Estimated by a model fitted to DFT

copper(111) (Fm-3m) on an indium phosphide (110) (F-43m) substrate
functional: ML-predicted r²SCAN+rVV10
remark: this method failed a lab check: work of separation
work of separation: 1.69 J/m^2

Pm-3n V3Si(110) on Cmcm BaPd(010)
functional: ML-predicted r²SCAN+rVV10
work of separation: 1.75 J/m^2

Fm-3m Pt(100) on Immm LiC(101)
functional: ML-predicted r²SCAN+rVV10
remark: this method failed a lab check: work of separation
work of separation: 1.88 J/m^2

Pd3Sn(111) (Pm-3m) on a rhenium(0001) (P63/mmc) substrate
functional: ML-predicted r²SCAN+rVV10
work of separation: 4.26 J/m^2

tantalum nitride (11-20) (P-6m2) on a bismuth dioxide (111) (C2/c) substrate
functional: ML-predicted r²SCAN+rVV10
remark: this method failed a lab check: work of separation
work of separation: 6.06 J/m^2

silver(001)/ruthenium dioxide (110) (rutile type) interface
functional: ML-predicted r²SCAN+rVV10
remark: this method has passed no lab check, and failed one on pairs that react
work of separation: 1.53 J/m^2

Ta2Ni(110) (I4/mcm) on a VTc(110) (Pm-3m) substrate
functional: ML-predicted r²SCAN+rVV10
work of separation: 5.31 J/m^2

Pmmn Cu3Ge(001) on Pm-3m TiRu(111)
functional: ML-predicted r²SCAN+rVV10
work of separation: 3.88 J/m^2

cobalt aluminide (110) (Pm-3m) on a zinc phosphide (100) (P42/nmc) substrate
functional: ML-predicted r²SCAN+rVV10
remark: this method failed a lab check: work of separation
work of separation: 2.42 J/m^2

P63/mcm Y5Si3(0001) on P63/mmc Sr(10-10)
functional: ML-predicted r²SCAN+rVV10
work of separation: 1.39 J/m^2

GST124(0001) (R-3m) on an erbium oxyselenide (0001) (P-3m1) substrate
functional: ML-predicted r²SCAN+rVV10
work of separation: 0.31 J/m^2

iron platinum (101) (P4/mmm) on a barium germanate (001) (P212121) substrate
functional: ML-predicted r²SCAN+rVV10
remark: this method failed a lab check: work of separation
work of separation: 0.84 J/m^2

Pm-3m Pd3Sn(111) on Pm-3m PrHg(110)
functional: ML-predicted r²SCAN+rVV10
work of separation: 2.52 J/m^2

copper(100) (Fm-3m) on a zinc tin phosphide (100) (I-42d) substrate
functional: ML-predicted r²SCAN+rVV10
remark: this method failed a lab check: work of separation
work of separation: 1.71 J/m^2

Cu3Sn(100) (Pmmn) on an yttrium scandate (110) (Pnma) substrate
functional: ML-predicted r²SCAN+rVV10
remark: this method failed a lab check: work of separation
work of separation: 0.95 J/m^2

hafnium ditelluride (0001) (P-3m1) on a lithium(110) (Im-3m) substrate
functional: ML-predicted r²SCAN+rVV10
work of separation: 1.17 J/m^2